## BaS$_{5}$Sb$_{4}$ [No. 12]
ML-r2SCAN+rVV10 results
hydrostatic bulk modulus: 29 GPa

## Cu$_{4}$In$_{2}$ScTi [No. 141]
ML-DFT (r2SCAN) results
hydrostatic bulk modulus: 121 GPa

## MgO$_{6}$V$_{2}$Zn [No. 8]
ML-r2SCAN+U results
hydrostatic bulk modulus: 92 GPa

## N$_{2}$ScTi [No. 123]
ML-DFT (r2SCAN) results
hydrostatic bulk modulus: 256 GPa

## RbAuMg [Cmcm]
ML-r2SCAN+rVV10 results
hydrostatic bulk modulus: 17 GPa

## dithorium oxide phosphate [No. 64]
ML-DFT (r2SCAN) results
hydrostatic bulk modulus: 123 GPa

## Hg$_{2}$Mg$_{5}$Rh$_{4}$ [No. 123]
ML-DFT (r2SCAN) results
hydrostatic bulk modulus: 89 GPa

## Bi$_{2}$CaO$_{6}$Pt [No. 14]
ML-DFT (r2SCAN) results
hydrostatic bulk modulus: 88 GPa